Estimates, from a fitted model

Columns: ML-estimated highest phonon frequency [cm^-1]; ML-estimated Debye characteristic temperature [kelvins]
Cs2PtN2, 1073 143
GaSnS, 332 222
K2BaHgPt2S5, 368 179
CoMnO6Pr2, 627 406
NbFe5MoO13, 869 489
NaRh2O3.6S0.4, 658 391
K2Sb4O11, 857 401
Mn5.95Sn0.05Ni16As7, 284 283